La2O2(O2) (P-1) by ML-r2SCAN+rVV10 -> static dielectric constant 15.7